Estimates, from a fitted model

For each compound: ML-estimated static dielectric constant; ML-estimated coefficient of thermal expansion [10⁻⁶ K⁻¹]
Fe₀.₂Ge₀.₈Se₂, 10.7 12.4
cesium magnesium iodide (CsMgI₃), 7.3 37.0
TmSi₂H₃O₇, 6.6 8.7
barium lithium molybdenum oxide (Ba₅Li₂Mo₃O₁₅), 23.9 16.4
aluminum indium nitride (Al₀.₉In₀.₁N), 9.7 4.2
Sc2Se3, 20.0 12.2
barium tantalum sulfide (Ba₅Ta₄S₁₅), 38.4 15.8
LiTeCl₅, 10.5 33.3
KS₀.₈O₀.₂CN, 6.5 36.0
rubidium aluminum arsenide (Rb₃AlAs₂), 10.2 28.7
lanthanum yttrium zirconium oxide (La₁.₅Y₀.₅Zr₂O₇), 28.8 9.7
CsPTeO₆, 8.5 10.8
calcium yttrium terbium oxide (Ca₄YTb₃O₁₀), 18.5 10.1
lead strontium selenide (PbSrSe₃), 26.3 16.9
barium strontium manganese oxide (Ba₀.₉₂Sr₀.₀₈MnO₃), 34.6 10.3
europium niobium mercury oxide (EuNbHg₂O₆), 19.6 8.1